Q: What does ML-r2SCAN+SOC give for LiTl2AgTe2 [Ibam]?
A: The r²SCAN energy gap with spin-orbit interaction is 0.78 eV.

Q: What does ML-r2SCAN+SOC give for Sr3CeSn2Bi18Te3O45 [P-3m1]?
A: The r²SCAN energy gap with spin-orbit interaction is 1.22 eV.

Task: estimate the ML-r2SCAN+SOC result for CsKRbBN2 [C2/c].
Answer: r²SCAN energy gap with spin-orbit interaction 2.05 eV

Task: estimate the ML-r2SCAN+SOC result for Sr5Pa3O12Cl [P63/m].
Answer: r²SCAN energy gap with spin-orbit interaction 3.67 eV

Task: estimate the ML-r2SCAN+SOC result for Sr3AgOsO6 [R-3c].
Answer: r²SCAN energy gap with spin-orbit interaction 1.29 eV

Task: estimate the ML-r2SCAN+SOC result for Ba(NH₃)₂Br₂ [P-4, #81].
Answer: r²SCAN energy gap with spin-orbit interaction 4.85 eV

Q: What does ML-r2SCAN+SOC give for CdSnSbAs [Cc, #9]?
A: The r²SCAN energy gap with spin-orbit interaction is 0.00 eV.

Task: estimate the ML-r2SCAN+SOC result for K₄Cd₂GeSn [Amm2, #38].
Answer: r²SCAN energy gap with spin-orbit interaction 0.30 eV

Task: estimate the ML-r2SCAN+SOC result for Mg₂P₂Se₆ [R-3, #148].
Answer: r²SCAN energy gap with spin-orbit interaction 2.46 eV

Task: estimate the ML-r2SCAN+SOC result for barium aluminum oxide [Fd-3m, #227].
Answer: r²SCAN energy gap with spin-orbit interaction 4.08 eV

Q: What does ML-r2SCAN+SOC give for C4Li9MnCl2N3O11 [P-1]?
A: The r²SCAN energy gap with spin-orbit interaction is 2.69 eV.

Q: What does ML-r2SCAN+SOC give for Ba₂ZnSbAs [Cmc2₁, #36]?
A: The r²SCAN energy gap with spin-orbit interaction is 0.35 eV.